Task: estimate the ML-r2SCAN+rVV10 result for the (0001) surface of Mn2As3Pt6Se6 [P-3m1].
Answer: work function φ 5.2 eV

Task: estimate the ML-r2SCAN result for the (100) surface of Hf3Zn4Si4 [Immm].
Answer: work function φ 4.4 eV

Task: estimate the ML-r2SCAN+rVV10 result for amorphous Si45Zn40Mg15 oxide (remark: a learned potential made the glass).
Answer: Young's modulus E 82 GPa

Task: estimate the ML-HSE06 result for Mg2Zr5O12 [P-1] (remark: without LO-TO splitting).
Answer: maximum zone-center phonon frequency (no LO-TO splitting) 765 cm⁻¹

Task: estimate the ML-r2SCANh result for HgAl2O4 [I-4] (remark: without LO-TO splitting).
Answer: maximum zone-center phonon frequency (no LO-TO splitting) 851 cm⁻¹

Q: What does ML-r2SCAN+rVV10 give for the ZnSiAs2(0 0 1) surface [P-42c]?
A: The specific surface energy is 0.9 J m-2.

Q: What does ML-LDA give for ScV6Te4 [P-1]?
A: The G-modulus is 38 GPa.

Q: What does ML-r2SCAN+rVV10 give for platinum(001) on a rhombohedral perovskite-structured lanthanum aluminate (11−20) substrate (remark: this method failed a lab check)?
A: The work of separation (WoS) is 1.5 J m-2.

Q: What does ML-r2SCAN give for stannite Cu2CdSnTe4 (temperature: 300 K)?
A: The isotopically pure lattice thermal conductivity is 5 W/mK.

Task: estimate the ML-r2SCAN result for YRh5Cu4 [P4/mmm].
Answer: plasma energy 4.3 eV

Task: estimate the ML-r2SCAN result for La2Si [Pnma].
Answer: G-modulus 22 GPa

Q: What does ML-r2SCAN+rVV10 give for MgBeTeS [Cmc21]?
A: The isotopically pure average lattice thermal conductivity at 300 K (r2SCAN, BTE) is 16 W/mK.

Task: estimate the ML-HSE06 + SOC result for In0.125Ga0.875As0.4375Sb0.5625/AlAs0.9375P0.0625 on GaAs(001) (remark: this method failed a lab check).
Answer: valence band offset ΔE_v (positive if lower in AlAs0.9375P0.0625) 1.4 eV

Q: What does ML-r2SCAN give for SrAgSi [I-4m2]?
A: The estimated E_g is 0.0 eV.

Q: What does ML-r2SCAN give for La2NiO5 [P21/c]?
A: The compression modulus is 117 GPa.

Task: estimate the ML-r2SCAN, quasi-harmonic to first order result for La3AlO6 [Cmc21].
Answer: r²SCAN orientation-averaged coefficient of linear thermal expansion at 300 K 9 ×10⁻⁶ K⁻¹